Surrogate-model predictions

According to ML-r2SCAN+rVV10, the cubic LiZn (100)/tetragonal Ni3P (110) interface has a work of separation of 2.6 J/m².

At the ML-r2SCAN+rVV10 level, TiN(001) on YSi(111) (CrB structure) (remark: this method has passed no lab check, and failed one on pairs that react) shows a work of separation of 1.2 J/m².